{"compound": "a-Ga0.74Ta0.26O1.76", "method": "an ML model of a learned potential", "dens. [g cm⁻³]": 5.2}
{"compound": "amorphous silicon strontium yttrium oxynitride (Si0.47Sr0.4Y0.13O1.097N0.292)", "method": "an ML model of a learned potential", "dens. [g cm⁻³]": 3.8}
{"compound": "a-Se0.65Sb0.26Te0.05Al0.04", "method": "an ML model of a learned potential", "dens. [g cm⁻³]": 5.0}
{"compound": "a-Se0.67Ge0.33", "method": "an ML model of a learned potential", "dens. [g cm⁻³]": 3.9}
{"compound": "amorphous Sc60As26Y14 oxide", "method": "an ML model of a learned potential", "dens. [g cm⁻³]": 4.1}
{"compound": "a-S0.79Si0.08Se0.07As0.06", "method": "an ML model of a learned potential", "dens. [g cm⁻³]": 2.2}
{"compound": "a-Si0.65Mg0.24Y0.11O1.7", "method": "an ML model of a learned potential", "dens. [g cm⁻³]": 2.7}
{"compound": "amorphous As40Y37Ti23 oxide", "method": "an ML model of a learned potential", "dens. [g cm⁻³]": 4.5}
{"compound": "a-Si0.56Ta0.38Al0.06O2.16", "method": "an ML model of a learned potential", "dens. [g cm⁻³]": 4.0}
{"compound": "a-S0.66As0.27Si0.07", "method": "an ML model of a learned potential", "dens. [g cm⁻³]": 2.5}
{"compound": "a-La0.72Si0.22Ti0.06O1.64", "method": "an ML model of a learned potential", "dens. [g cm⁻³]": 5.4}
{"compound": "a-Te0.45Sb0.28Si0.18Se0.09", "method": "an ML model of a learned potential", "dens. [g cm⁻³]": 4.9}
{"compound": "amorphous As26S67Te7", "method": "an ML model of a learned potential", "dens. [g cm⁻³]": 3.0}
{"compound": "a-As0.72Te0.17Sb0.11", "method": "an ML model of a learned potential", "dens. [g cm⁻³]": 5.2}
{"compound": "amorphous Al63Mg37 oxynitride with 35% N", "method": "an ML model of a learned potential", "dens. [g cm⁻³]": 2.9}
{"compound": "a-La0.52Ga0.48Ox", "method": "an ML model of a learned potential", "dens. [g cm⁻³]": 5.3}
{"compound": "a-Se0.55As0.34S0.07Ge0.04", "method": "an ML model of a learned potential", "dens. [g cm⁻³]": 4.1}
{"compound": "a-Te0.68Ge0.16Se0.11Sb0.05", "method": "an ML model of a learned potential", "dens. [g cm⁻³]": 5.3}
{"compound": "amorphous Sb19Se68Te13", "method": "an ML model of a learned potential", "dens. [g cm⁻³]": 5.0}
{"compound": "a-La0.64Si0.28Y0.08O1.64", "method": "an ML model of a learned potential", "dens. [g cm⁻³]": 5.3}
{"compound": "amorphous Si7Ga7Te59Se27", "method": "an ML model of a learned potential", "dens. [g cm⁻³]": 5.0}
{"compound": "amorphous Si46Sc32Mg22 oxide", "method": "an ML model of a learned potential", "dens. [g cm⁻³]": 2.9}
{"compound": "a-Si0.62Mg0.3Ti0.08O1.7", "method": "an ML model of a learned potential", "dens. [g cm⁻³]": 2.5}
{"compound": "amorphous lanthanum silicon scandium oxynitride (La0.45Si0.32Sc0.23O1.01N0.433)", "method": "an ML model of a learned potential", "dens. [g cm⁻³]": 4.9}